# Predictions of a model fitted to DFT for possibly hypothetical materials (not calculations)

ML-DFT (r2SCAN) run on Ba3Hf2O7 (space group Ccce) finished: valence-band hole effective mass = 3.6 m0
ML-r2SCAN+rVV10 run on bilayer PdS2 (remark: this method failed a lab check) finished: work of adhesion = 0.400 J/m^2
ML-DFT (r2SCAN) run on Sc2CuBS4 (space group Cmm2) finished: valence-band hole effective mass = 0.86 m0
ML-r2SCAN+U run on Mn3Fe2Sn(SO4)6 (space group P1) finished: electron effective mass = 4.3 m0